{"compound": "Sn2Ga3CuCa3", "space_group": "P-62m", "method": "ML-DFT (r2SCAN)", "position of the reflectivity dip [nm]": 484}
{"compound": "GaSr2LaC", "space_group": "P4/mmm", "method": "ML-DFT (r2SCAN)", "position of the reflectivity dip [nm]": 529}
{"compound": "Sr2Mg4As4Pd7", "space_group": "C2", "method": "ML-DFT (r2SCAN)", "position of the reflectivity dip [nm]": 495}
{"compound": "Au2MgY2", "space_group": "Immm", "method": "ML-DFT (r2SCAN)", "position of the reflectivity dip [nm]": 412}
{"compound": "Rh3DyC", "space_group": "Pm-3m", "method": "ML-DFT (r2SCAN)", "position of the reflectivity dip [nm]": 691}
{"compound": "Cu2MgP2", "space_group": "I4/mmm", "method": "ML-DFT (r2SCAN)", "position of the reflectivity dip [nm]": 527}
{"compound": "BaAl3Sn2GePt", "space_group": "Pmn2_1", "method": "ML-DFT (r2SCAN)", "position of the reflectivity dip [nm]": 556}
{"compound": "Pt3SrGe", "space_group": "I4mm", "method": "ML-DFT (r2SCAN)", "position of the reflectivity dip [nm]": 575}